Surrogate-model predictions

According to ML-estimated r2SCAN+rVV10, bcc W(110)/orthorhombic Na2PtO2(011) (remark: this method failed a lab check: work of separation) has a work of separation of 0.6 J/m².
According to ML-estimated r2SCAN+rVV10, hexagonal Tc(0001)/rock-salt KH(110) (remark: this method failed a lab check: work of separation) has a work of separation of 1.2 J/m².